Calculated results with some random noise added

2H-WSe$_2$, $\mathrm{Cl_{Se}}$–$\mathrm{O_{Se}}$ pair by approximate DFT-HSE06 → E$_b$ (neutral pair from neutral constituents, positive means attraction) -0.54 eV
HfO2 (Pca21), Sc on Hf's site next to Si on Hf's site by approximate DFT-HSE06 → E$_b$ ($\mathrm{Sc_{Hf}}$′ + $\mathrm{Si_{Hf}}$′ ⇌ ($\mathrm{Sc_{Hf}}$–$\mathrm{Si_{Hf}}$)′′, positive means attraction) 0.11 eV